# Values estimated by a neural network for known or invented materials

When W3Mo3Ga2 (space group R32) is calculated with ML-r2SCAN, the G-modulus is 138 GPa.
We ran ML-r2SCAN on CaSi2 on AlN(0001) and found that its interfacial energy γ is 1.39 J/m2.
We ran ML-PBEsol on ZnGa2Te4 (space group I-4) and found that its G-modulus is 21.6 GPa.
We ran ML-r2SCAN on amorphous Si65Al31Y4 oxynitride with 20% N (remark: a learned potential made the glass) and found that its predicted band gap including tail states is 3.80 eV.
When a lithium oxide (111)/magnesium stannide (110) junction, coincidence cell 3 is calculated with ML-r2SCAN+rVV10 with HSE06 band edges, the valence band step from Mg₂Sn to Li₂O is -2.68 eV.
We ran ML-DD-RSH-CAM on the point defect F_Se in PtNa₂Se₂ (space group Cmc2₁) (remark: further charges may be stable) and found that its acceptor level (0/-1) above E_v is 1.42 eV.
We ran ML-r2SCAN+rVV10 on TiAl(101) on LaInO3(100) (orthorhombic perovskite structure) (remark: this method failed a lab check) and found that its work of separation W_sep is 2.77 J/m2.
When a-Ta₀.₉La₀.₀₇Zn₀.₀₃O₂.₃₈₅ is calculated with ML-r2SCAN (remark: a learned potential made the glass), the static relative permittivity ε_r is 19.4.
When the point defect V_Zn in Bi₂ZnCa₂ (space group Cmc2₁) (at the defect's most favorable μ limit) is calculated with ML-r2SCAN+rVV10 with HSE06 band edges (remark: further charges may be stable), the defect formation enthalpy with the Fermi energy at midgap is 0.41 eV.
When amorphous Si47Cr28Hf25 oxide is calculated with ML-r2SCAN (remark: a learned potential made the glass), the static relative permittivity ε_r is 8.0.
We ran ML-HSE06 on the (100) face of FeNa₂RbO₃ (space group Pnma) (from the bulk band edges) and found that its IP is 3.80 eV.
We ran ML-r2SCAN on Sc₄AlN₃ (space group P6₃/mmc) and found that its intrinsic resistivity at 300 K is 26.9 μΩ cm.
We ran ML-r2SCAN with HSE06 band edges on F on O's site in MgZn4Al10O20 (space group R3m) (in the growth that favours it most) (remark: further charges may be stable) and found that its defect formation enthalpy with the Fermi energy at midgap is 0.05 eV.
When the (40-3) face of Ru₅Cr (space group Cm) is calculated with ML-r2SCAN, the workfunction is 4.78 eV.
We ran ML-r2SCAN on Ba2RhPdIn6 (space group P2/c) and found that its intraband plasma frequency is 2.61 eV.
We ran ML-r2SCAN on the (011) surface of Re9Ir (space group Amm2) and found that its workfunction is 4.75 eV.